Surrogate-model predictions for possibly hypothetical materials (not simulated directly).

With ML-r²SCAN+rVV10, we obtain for Ga5LiS8 (space group P-42m, tetragonal) (at a temperature of 300 K) an isotopically pure κ_ph of 12.2 W/(m K).